- Ho2NiO10Rh4 (P21/c), at 300 K: ML-r2SCAN+U wavenumber below which vibrational modes carry 50% of the heat current 61.1 1/cm